Estimated by a model fitted to DFT

formula, space group, system, method, remark, result
cubic Sc2O3, -, hydrogen–nickel complex (H_i–Ni_i), ML-estimated HSE06, shallow levels aren't counted, (0/−) charge transition level above the VBM 4.02 eV
monoclinic HfO2, P21/c, carbon–phosphorus complex (C_O–P_Hf), ML-estimated HSE06, -, binding energy (energy released on pairing) for (C_O–P_Hf)^{5-} from C_O^{2-} + P_Hf^{3-} -0.4 eV
La2O3, P-3m1, "Ta migration by the vacancy mechanism, hexagonal, on La's site, paired with a vacancy of La, charge -1", ML-estimated HSE06, -, migration barrier 2.02 eV
θ-Al2O3, -, "selenium hopping between interstitial positions, +2 charge state", surrogate HSE06, -, migration barrier 0.7 eV
Ge, -, carbon–nitrogen complex (C_i–N_i), ML-estimated HSE06, -, binding energy (energy released on pairing) for neutral pair from neutral constituents 2.52 eV
β-Si3N4, -, scandium–zirconium complex (Sc_Si–Zr_Si), estimated HSE06, -, binding energy (energy released on pairing) for (Sc_Si–Zr_Si)^{0} from Sc_Si^{0} + Zr_Si^{0} 0.15 eV
cubic Y2O3, Ia-3, Ga on O's site next to W on Y's site, surrogate HSE06, -, binding energy (energy released on pairing) for (Ga_O–W_Y)^{3+} from Ga_O^{+} + W_Y^{2+} 1.12 eV
AlN, -, beryllium–tantalum complex (Be_Al–Ta_Al), ML-estimated HSE06, -, binding energy (energy released on pairing) for neutral pair from neutral constituents 4.11 eV
ZnO, -, "cobalt hopping between interstitial positions, +1 charge state", surrogate r2SCAN, -, migration barrier 0.8 eV
MgO, Fm-3m, As on Mg's site next to Mn on Mg's site, ML-HSE06, -, binding energy (energy released on pairing) for EF = Ev + Eg/2 0.39 eV
garnet Y3Al5O12, -, "arsenic hopping between interstitial positions, -1 charge state", surrogate r2SCAN, -, migration barrier 0.72 eV
zircon-type HfSiO4, -, vacancy–vacancy complex (v_Hf–v_O), ML-predicted HSE06, -, binding energy (energy released on pairing) for (v_Hf–v_O)^{4-} from v_Hf^{4-} + v_O^{0} 0.52 eV
rutile SnO2, P42/mnm, C on O's site next to Sr on Sn's site, ML-HSE06, -, binding energy (energy released on pairing) for (C_O–Sr_Sn)^{4+} from C_O^{6+} + Sr_Sn^{2-} 5.12 eV
beta-Ga2O3, -, rhenium–chromium complex (Re_Ga–Cr_i), ML-estimated HSE06, -, binding energy (energy released on pairing) for (Re_Ga–Cr_i)^{0} from Re_Ga^{0} + Cr_i^{0} 0.83 eV
wurtzite GaN, P63mc, As on Ga's site next to Cd on Ga's site, ML-predicted HSE06, shallow levels aren't counted, (+/−) charge transition level above the VBM 2.94 eV
CaF2, Fm-3m, Si on Ca's site next to Y on Ca's site, surrogate HSE06, shallow levels aren't counted, (3+/+) charge transition level above the VBM 6.15 eV
zinc-blende ZnSe, F-43m, Hf on Zn's site next to interstitial C, ML-HSE06, shallow levels aren't counted, (+/0) charge transition level above the VBM 1.98 eV
anatase (TiO2), -, beryllium–potassium complex (Be_Ti–K_i), surrogate HSE06, -, binding energy (energy released on pairing) for (Be_Ti–K_i)^{-} from Be_Ti^{2-} + K_i^{+} 0.86 eV
zircon (ZrSiO4), -, copper–niobium complex (Cu_Zr–Nb_Si), estimated HSE06, -, "binding energy (energy released on pairing) for p-type limit, EF = Ev 0.24 eV"
rhombohedral LaAlO3, -, "chromium hopping between interstitial positions, +3 charge state", estimated HSE06, -, migration barrier 1.89 eV
Si, -, carbon–manganese complex (C_i–Mn_i), ML-HSE06, shallow levels aren't counted, (0/−) charge transition level above the VBM 1.04 eV
2H-MoS2, P63/mmc, Lu on Mo's site next to Sc on Mo's site, ML-predicted HSE06, shallow levels aren't counted, (2−/3−) charge transition level below the CBM 0.38 eV
GaAs, -, copper–sodium complex (Cu_Ga–Na_Ga), ML-HSE06, -, binding energy (energy released on pairing) for (Cu_Ga–Na_Ga)^{4-} from Cu_Ga^{2-} + Na_Ga^{2-} -1.1 eV
α-SnO, "P4/nmm, no. 129", arsenic incorporated on the oxygen sublattice complexed with rhenium incorporated on the tin sublattice, ML-HSE06, -, binding energy (energy released on pairing) for (As_O–Re_Sn)^{+} from As_O^{-} + Re_Sn^{2+} 0.91 eV
sinoite (Si2N2O), -, magnesium–phosphorus complex (Mg_Si–P_Si), ML-estimated HSE06, shallow levels aren't counted, (−/3−) charge transition level above the VBM 5.92 eV
monoclinic ZrO2, P21/c, In on Zr's site next to Nb on Zr's site, estimated HSE06, shallow levels aren't counted, (−/2−) charge transition level above the VBM 4.63 eV
InGaZnO4, P2/m, "Be on Ga's site next to a vacancy of O, an ordered alloy", estimated HSE06, shallow levels aren't counted, (2+/+) charge transition level above the VBM 0.06 eV
CdTe, -, "vacancy-mediated sulfur diffusion on the tellurium sublattice, neutral", estimated r2SCAN, -, migration barrier 1.59 eV
zinc-blende Si0.5Ge0.5, F-43m, "bismuth–chromium complex (Bi_Ge–Cr_i), ordered alloy", estimated HSE06, shallow levels aren't counted, (2+/+) charge transition level above the VBM 0.42 eV
alpha-quartz SiO2, -, iron–lithium complex (Fe_Si–Li_i), ML-predicted HSE06, -, "binding energy (energy released on pairing) for p-type limit, EF = Ev -0.79 eV"
W, -, vacancy-mediated rhenium diffusion on the tungsten sublattice, ML-predicted r2SCAN, -, migration barrier 2.09 eV
cubic In2O3, -, lithium–silicon complex (Li_In–Si_In), ML-estimated HSE06, -, binding energy (energy released on pairing) for (Li_In–Si_In)^{-} from Li_In^{2-} + Si_In^{+} 1.09 eV